Predictions of a model fitted to DFT (not first-principles results).

Calculations on AlF₃(01−12) (rhombohedral trifluoride structure) with a NiAl(110) overlayer with ML-r²SCAN+rVV10 with HSE06 band edges yield an n-SBH of 2.1 eV. With ML-r²SCAN+rVV10 with HSE06 band edges, we obtain for Zr-terminated CaZrO₃(010) (orthorhombic perovskite structure) with a Re(0001) overlayer an n-SBH of 2.2 eV.